These calculated values have been blurred a little, so none is exact.

The short answer is that the approximate DFT (r2SCAN) impurity segregation energy (interface minus bulk Si0.25Ge0.75) for the O interstitial at the interface between the Ge layer and the underlying Si0.25Ge0.75(001) (areal density 0.79 × 10¹⁴ cm⁻²) (remark: the alloy is an ordered stand-in) is 0.03 eV.
If approximate DFT (r2SCAN) is used for As_N-Li_i in wurtzite GaN (P63mc, no. 186), the resulting charge-state transition level (2+/+) referenced to the VBM is -0.54 eV.
Evaluating the electron injection barrier for I4/mcm Cr5B3(001) on P42/nmc HfO2(001) (remark: this method failed a lab check: a barrier's change between two metals on one substrate) with approximate r2SCAN+rVV10 with HSE06 band edges gives 1.91 eV.
In the case of the Si0.5Ge0.5/Si(111) interface containing O interstitials (areal density 1.95 × 10¹⁴ cm⁻²) (remark: the alloy is an ordered stand-in), the energy difference, interfacial interstitial minus principal interface site from approximate DFT (r2SCAN) is about 0.01 eV.
We report the approximate r2SCAN+rVV10 with HSE06 band edges band offset CBM(SrMg2Sb2) − CBM(HfZrO4) for SrMg2Sb2 (0001) on top of triclinic HfZrO4 (110) [baddeleyite (110)] as about -0.63 eV.
Within the approximate DFT (r2SCAN) approximation, the 3D migration energy barrier Em for vacancy-assisted diffusion of substitutional Nb on Zr sites in rock salt ZrN takes the value 3.99 eV.
The approximate hybrid DFT (HSE06) prediction for the charge-state transition level (0/−) referenced to the VBM of Ca_Al-S_N in wurtzite AlN (P63mc, no. 186) (remark: at or just beyond a band edge in HSE06) is about 5.08 eV.
In the case of Hf on In's site next to a vacancy of O in bixbyite In2O3 (Ia-3), the lowest energy found at a separation of 4.78 Å relative to the nearest-neighbor pair (charge state +3) from approximate DFT (r2SCAN) is -0.4 eV.
With approximate DFT (r2SCAN), the lowest energy found at a separation of 4.5 Å relative to the nearest-neighbor pair (charge state +2) for Ge_Ga-Si_Ga in wurtzite GaN (P63mc, no. 186) is about 0.01 eV.
With approximate hybrid DFT (HSE06), the charge-state transition level (−/3−) referenced to the VBM for Ge_Al-Li_Al in wurtzite AlN (remark: at or just beyond a band edge in HSE06) is 5.58 eV.
The band offset CBM(GaP) − CBM(Al0.875Ga0.125As0.1875P0.8125) for the Al0.875Ga0.125As0.1875P0.8125/GaP heterojunction, (001) orientation, at the in-plane lattice constant of AlP, according to approximate HSE06+SOC, is 0.84 eV.
Approximate DFT (r2SCAN) predicts the minimum segregation energy for O solute in Rh at 500 K to be -1.5 eV.
Method: approximate DFT (r2SCAN); property: E_bind ((As_Ga–C_As)⁻ formed from As_Ga⁰ + C_As⁻, > 0 is attractive); structure: As_Ga-C_As in zinc blende GaAs (F-43m, no. 216); value: -0.20 eV.
Approximate DFT (r2SCAN) E_f^vac for Cr migration by the vacancy mechanism in Ti (P63/mmc, hcp, on Ti's site, paired with a vacancy of Ti): about 2.55 eV.
The approximate DFT (r2SCAN) functional places the E(Al site, bulk In0.5Al0.5P) − E(main interface site) for iron incorporated on aluminum, gallium or indium sites at the interface between In0.5Al0.5P and the In0.5Ga0.5P(001) substrate (areal density 1.55 × 10¹⁴ cm⁻²) at 0.12 eV.
Evaluating the E_bind ((O_i–O_i)²⁻ formed from O_i²⁻ + O_i⁰, > 0 is attractive) for O_i-O_i in β-Si3N4 (P63/m, no. 176) (remark: O_i–O_i can rearrange into a lower defect; the host may rearrange around O_i(-2)) with approximate hybrid DFT (HSE06) gives 1.61 eV.
